Surrogate-model predictions

Crystal & Theory & Remark & Ideal work of separation [J/m2] \\
\hline
Pm-3m BaMoO3(100) on Aem2 Bi2TeO5(100) & estimated r2SCAN+rVV10 & this method failed a lab check: work of separation & 1.36 \\
YGa₂(0001) deposited on HfMo₂(111) & estimated r2SCAN+rVV10 & - & 4.09 \\
interface between Na(110) and δ-MoN-structured MoN(101̄0) & estimated r2SCAN+rVV10 & this method has passed no lab check, and failed one on pairs that react & 1.36 \\
Ni(111) deposited on LaCuOSe(100) & estimated r2SCAN+rVV10 & this method failed a lab check: work of separation & 1.54 \\
hexagonal CdS(0001)A deposited on Ba₂NF(011̄2) & estimated r2SCAN+rVV10 & - & 1.01 \\
Fm-3m PbS(111) on P-3m1 ZrS2(0001) & estimated r2SCAN+rVV10 & - & 0.28 \\
P42/mnm CoGa3(001) on Fm-3m MgO(100) & estimated r2SCAN+rVV10 & this method failed a lab check: work of separation & 0.72 \\
Pm-3m TbMg(100) on Pm-3m SrTl(110) & estimated r2SCAN+rVV10 & - & 1.64 \\
CdZnTe₂(001) [zincblende (100)] deposited on CdSnAs₂(100) & estimated r2SCAN+rVV10 & - & 0.44 \\
TmTl(110) deposited on SrWO₄(001) & estimated r2SCAN+rVV10 & this method failed a lab check: work of separation & 1.33 \\
hexagonal CdS(112̄0) deposited on P₂O₅(100) & estimated r2SCAN+rVV10 & - & 0.14 \\
hexagonal NbN(101̄0) deposited on Nb₃Au(110) & estimated r2SCAN+rVV10 & - & 4.31 \\
Ga(111) deposited on Rb₂SnCl₆(111) & estimated r2SCAN+rVV10 & this method failed a lab check: work of separation & 0.48 \\
cubic TaN(100) deposited on K₂PdCl₄(001) & estimated r2SCAN+rVV10 & this method failed a lab check: work of separation & 1.11 \\
Y₂BiO₂(001) deposited on CaZrO₃(001) & estimated r2SCAN+rVV10 & this method failed a lab check: work of separation & 1.38 \\
ZrRh₃(111) deposited on SrCl₂(111) & estimated r2SCAN+rVV10 & this method failed a lab check: work of separation & 0.77 \\
NbO(110) deposited on cubic C(100) & estimated r2SCAN+rVV10 & this method failed a lab check: work of separation & 3.1 \\
P63/mmc TaS2(0001) on Fm-3m DyH2(111) & estimated r2SCAN+rVV10 & - & 1.91 \\
Ca(100) deposited on Zn(0001) & estimated r2SCAN+rVV10 & - & 1.51 \\
I4/mmm MoSi2(001) on Ia-3 Pr2O3(110) & estimated r2SCAN+rVV10 & this method failed a lab check: work of separation & 1.67 \\
Gd₂BiO₂(101) deposited on Pd₃S(001) & estimated r2SCAN+rVV10 & - & 1.94 \\
I4/m Nb5Se4(100) on Pnma MoGe2(001) & estimated r2SCAN+rVV10 & - & 1.83 \\
Pm-3m LaCd(100) on P6322 Ni3N(0001) & estimated r2SCAN+rVV10 & - & 4.07 \\
C2/m CoGe(100) on Pm-3m TiIr3(100) & estimated r2SCAN+rVV10 & - & 4.17 \\
rhombohedral LaAlO₃(011̄2) deposited on Xe(111) & estimated r2SCAN+rVV10 & - & 0.24 \\
LiPb(011̄2) deposited on TiSi(001) & estimated r2SCAN+rVV10 & - & 1.36 \\
PtCoO₂(011̄2) deposited on YMg(111) & estimated r2SCAN+rVV10 & - & 2.99 \\
Na(110) deposited on Ca(110) & estimated r2SCAN+rVV10 & - & 0.64 \\
AgAlTe₂(101) deposited on YF₃(010) & estimated r2SCAN+rVV10 & - & 0.68 \\
P-3m1 Zr5Te6(11-20) on I4/mmm Pt2Si(101) & estimated r2SCAN+rVV10 & - & 2.34 \\
P-3m1 HfTe2(0001) on Pnma NiGe(011) & estimated r2SCAN+rVV10 & - & 0.54 \\
Ga(001) deposited on TiC(100) & estimated r2SCAN+rVV10 & - & 1.97 \\